# Neural-network predictions for possibly hypothetical materials (not simulated directly)

1. SrLaCu2Si2 [P-3m1], (0001) surface: ML-r²SCAN work function 1.80 eV
2. Zr$_4$NbSe$_4$ [#87], (120) face: ML-r²SCAN work function 3.26 eV
3. Ga2Ir2Sn3 [C2/m], (101) surface: ML-r²SCAN work function 4.41 eV
4. La$_3$ZnO [#221], (111) face: ML-r²SCAN+rVV10 work function 3.22 eV